# Learned estimates of DFT results

Formula, Space group, Theory, Remark, Result
Te0.29S0.71 glass, -, ML-r2SCAN+rVV10, a learned potential made the glass, density 3.40 g cm⁻³
NbMnAl, Imma, ML-r2SCAN, -, predicted energy band gap 0.00 eV